Learned estimates of DFT results for possibly hypothetical materials:

calcium nickel germanide (CaNiGe₃) (I4mm, No. 107), (001) face
functional: ML-RPBE
adsorption energy of CO calculated with the RPBE functional: -0.87 eV

LaAu3 (I4/mmm), (112) surface
functional: an ML model of the study of adsorption in HSE06+D4 (starting from r2SCAN's structures)
H adsorption energy (HSE06+D4): -0.07 eV

Ni2Ge3Pd3O12 (C2/m), (010) surface
functional: an ML model of the study of adsorption in HSE06 (starting from r2SCAN's structures)
sulfur adsorption energy calculated with the HSE06 hybrid functional: 0.01 eV

NiCoCrNbO₆ (R3̄, No. 148), (0001) face
functional: an ML model of the study of adsorption in HSE06 (starting from r2SCAN+rVV10's structures)
CO adsorption energy (HSE06): -0.63 eV

MgTi₃ZnMo intermetallic (R3, No. 146), (123̄2) face
functional: ML-BEEF-vdW, on RPBE's structures
E_ads(Cl) from BEEF-vdW: -2.55 eV

FeIn2 (Imma), (011) surface
functional: ML-RPBE
Ead of N using RPBE: 0.42 eV

Ti₃Ga intermetallic (Pnma, No. 62), (010) face
functional: an ML model of the study of adsorption in HSE06 (starting from r2SCAN's structures)
fluorine adsorption energy calculated with the HSE06 hybrid functional: -2.80 eV

CoSi4C7 (P-3m1), (01-14) surface
functional: an ML model of the study of adsorption in HSE06 (starting from r2SCAN's structures)
CO adsorption energy (HSE06): -1.53 eV

copper nickel rhodium telluride (CuNi₄₀RhTe₃₂) (Pm, No. 6), (001) face
functional: an ML model of the study of adsorption in HSE06 (starting from r2SCAN+rVV10's structures)
sulfur adsorption energy calculated with the HSE06 hybrid functional: 0.45 eV

orthorhombic perovskite CaIrO₃, (001) face
functional: ML-DFT (r2SCAN)
r²SCAN adsorption energy of OH: -0.14 eV

magnesium zirconium phosphide (Mg₂Zr₃P₅) (P6₃/mmc, No. 194), (112̄4) face
functional: an ML model of the study of adsorption in HSE06 (starting from r2SCAN+rVV10's structures)
CO adsorption energy (HSE06): -1.17 eV

iron ruthenium nickel silicide (Fe₅Ru₉NiSi₅) (Pmn2₁, No. 31), (230) face
functional: ML-RPBE
Ead of O using RPBE: -0.16 eV

Ni₁₂ZnY₃ intermetallic (P1, No. 1), (101̄) face
functional: ML-RPBE
adsorption energy of CO calculated with the RPBE functional: -2.07 eV

zirconium rhodium silicide (Zr₂Rh₃Si) (R3̄m, No. 166), (112̄3) face
functional: ML-DFT (r2SCAN)
hydrogen adsorption energy calculated with the r²SCAN functional: -0.83 eV

zinc hafnium oxide (ZnHfO₃) (Pc, No. 7), (001) face
functional: ML-RPBE
Ead of C using RPBE: 4.48 eV

Li₅Sn₂Bi intermetallic (P4/nmm, No. 129), (104) face
functional: ML-RPBE
adsorption energy of CO calculated with the RPBE functional: -0.36 eV

Re₅Pd₂ intermetallic (R3̄m, No. 166), (101̄1) face
functional: an ML model of the study of adsorption in HSE06 (starting from r2SCAN's structures)
hydrogen adsorption energy calculated with the HSE06 hybrid functional: -0.88 eV

potassium chromium oxide (KCr₄O₈) (I4/m, No. 87), (100) face
functional: ML-DFT (r2SCAN)
r²SCAN adsorption energy of NH₃: -1.14 eV

Na5GeSb3 (C2/c), (100) surface
functional: ML-RPBE
Ead of S using RPBE: -0.56 eV

palladium antimonide (PdSb) (Pnma, No. 62), (011) face
functional: ML-RPBE
adsorption energy of CO calculated with the RPBE functional: -0.29 eV

Zn27Pu2Sn24Sb4 (C2/m), (001) surface
functional: ML-RPBE
adsorption energy of COOH calculated with the RPBE functional: -0.15 eV

Na₂ZrTeO₆ (P2₁/c, No. 14), (031) face
functional: ML-RPBE
Ead of H using RPBE: -0.91 eV

Nb₂CAs (P6₃/mmc, No. 194), (101̄0) face
functional: an ML model of the study of adsorption in HSE06 (starting from r2SCAN's structures)
hydrogen adsorption energy calculated with the HSE06 hybrid functional: -0.24 eV

Ni₃PdPt₃ intermetallic (R3̄, No. 148), (011̄2) face
functional: an ML model of the study of adsorption in HSE06 (starting from r2SCAN's structures)
hydrogen adsorption energy calculated with the HSE06 hybrid functional: -0.64 eV